Predictions of a model fitted to DFT for known or invented materials.

ML-r2SCAN+SOC run on C8H7F3O6SnS [No. 2] finished: coefficient α of the SOC-induced valence-band spin splitting = 0.0000 eV Å
ML-r2SCAN+SOC run on Li2TeMoSe5 [No. 62] finished: coefficient α of the SOC-induced valence-band spin splitting = 0.0000 eV Å
ML-r2SCAN+SOC run on ZrH2CP2O6 [C2/m] finished: coefficient α of the SOC-induced valence-band spin splitting = 0.0000 eV Å
ML-r2SCAN+SOC run on SnPbCdO2Br2 [Cm] finished: coefficient α of the SOC-induced valence-band spin splitting = 0.1984 eV Å
ML-r2SCAN+SOC run on Ga5H11NO2S [No. 15] finished: coefficient α of the SOC-induced valence-band spin splitting = 0.0000 eV Å
ML-r2SCAN+SOC run on K2PdBr2Cl2 [Cmmm] finished: coefficient α of the SOC-induced valence-band spin splitting = 0.0000 eV Å
ML-r2SCAN+SOC run on SbAsSe4 [No. 2] finished: coefficient α of the SOC-induced valence-band spin splitting = 0.0000 eV Å
ML-r2SCAN+SOC run on Sr3TaP3O [No. 62] finished: coefficient α of the SOC-induced valence-band spin splitting = 0.0000 eV Å
ML-r2SCAN+SOC run on Na3MgSc3Te2Se8 [No. 2] finished: coefficient α of the SOC-induced valence-band spin splitting = 0.0000 eV Å
ML-r2SCAN+SOC run on CuTc2Se8O12F4 [Imma] finished: coefficient α of the SOC-induced valence-band spin splitting = 0.0000 eV Å
ML-r2SCAN+SOC run on MgScGeF [P-1] finished: coefficient α of the SOC-induced valence-band spin splitting = 0.0000 eV Å
ML-r2SCAN+SOC run on ordered CsI0.25Br0.75 [No. 65] finished: coefficient α of the SOC-induced valence-band spin splitting = 0.0000 eV Å
ML-r2SCAN+SOC run on PGeNbS5 [No. 2] finished: coefficient α of the SOC-induced valence-band spin splitting = 0.0000 eV Å
ML-r2SCAN+SOC run on RbSbO3 [R-3] finished: coefficient α of the SOC-induced valence-band spin splitting = 0.0000 eV Å
ML-r2SCAN+SOC run on KNa2(OH)3 [No. 11] finished: coefficient α of the SOC-induced valence-band spin splitting = 0.0000 eV Å
ML-r2SCAN+SOC run on Sr2Ba2Sb2S [No. 139] finished: coefficient α of the SOC-induced valence-band spin splitting = 0.0000 eV Å
ML-r2SCAN+SOC run on Li2CaPaF8 [I-4] finished: coefficient α of the SOC-induced valence-band spin splitting = 0.0845 eV Å
ML-r2SCAN+SOC run on Rb2Li2SrCl6 [No. 12] finished: coefficient α of the SOC-induced valence-band spin splitting = 0.0000 eV Å
ML-r2SCAN+SOC run on La6H8CuIN2 [No. 14] finished: coefficient α of the SOC-induced valence-band spin splitting = 0.0000 eV Å
ML-r2SCAN+SOC run on H10Ru7Se7O4 [No. 9] finished: coefficient α of the SOC-induced valence-band spin splitting = 0.1567 eV Å
ML-r2SCAN+SOC run on BiCaAsS4 [No. 11] finished: coefficient α of the SOC-induced valence-band spin splitting = 0.0000 eV Å
ML-r2SCAN+SOC run on Cs2LaInBr6 [No. 14] finished: coefficient α of the SOC-induced valence-band spin splitting = 0.0000 eV Å
ML-r2SCAN+SOC run on Ac2O3 [P42/nmc] finished: coefficient α of the SOC-induced valence-band spin splitting = 0.0000 eV Å
ML-r2SCAN+SOC run on Y(SO4)I [No. 15] finished: coefficient α of the SOC-induced valence-band spin splitting = 0.0000 eV Å